# A fitted model's guesses for known or invented materials

At the ML-r²SCAN level, the (301) surface plane of tetragonal AsPd3 in I4/mmm shows a work function of 4.81 eV.
At the ML-GGA-PBEsol level, the (102) surface plane of tetragonal In2PdMg2 in I41/amd shows a work function of 3.93 eV.